Values estimated by a neural network for real and hypothetical materials (not simulated directly):

We ran ML-r²SCAN on the (210) surface of HgO [Fm-3m] and found that its specific surface energy is 0.42 J m⁻². When a (001) slab of As6Cr7FeTe2Ti2 [#2] is calculated with ML-BEEF-vdW, on RPBE's structures, the E_ads(O) from BEEF-vdW is 0.26 eV. When a two-layer OsOBr2 slab is calculated with ML-r2SCAN+rVV10 (remark: this method failed a lab check), the separation energy per unit area is 0.284 J m⁻². When a (010) slab of C6H9NO6 [#9] is calculated with ML-r2SCAN+rVV10, the specific surface energy is 0.27 J m⁻². We ran ML-r2SCAN+rVV10 on Bi7In8Mg5Nb3 [#139] and found that its shear modulus is 20.7 GPa. We ran ML-r2SCAN with HSE06 band edges on HfGa2/Si(110), with segregated Al (remark: this method failed a lab check) and found that its Schottky barrier to the conduction band is 0.43 eV. When amorphous aluminum phosphorus hafnium tungsten oxide (Al0.36P0.23Hf0.22W0.19O2.125) is calculated with ML-r2SCAN+rVV10 (remark: a learned potential made the glass), the mass density is 4.79 g/cm³. We ran ML-HSE06 on Ge on Zn's site in Zn2GeSiN4 [I-4] (remark: further charges may be stable) and found that its E(1+/0) - E_VBM is 3.33 eV. We ran ML-r2SCAN+rVV10 on Ac8AlGa3N12 [P21/c] and found that its CBM effective mass is 0.70 mₑ. When a-Ba-Hf-O (cation ratio Ba:Hf = 87:13) is calculated with ML-r2SCAN with HSE06's shift (remark: a learned potential made the glass; this method failed a lab check), the estimated Tauc gap is 3.83 eV. We ran ML-PBEsol+U on MnSiF6·6H2O [#147] and found that its clamped-ion dielectric permittivity ε(∞) is 2.16. We ran ML-r2SCAN+rVV10 with HSE06 band edges on a tetragonal TbPO4(100)/scheelite ZrGeO4(001) junction (remark: 4f levels left out) and found that its E_v(TbPO4) - E_v(ZrGeO4) is -0.07 eV.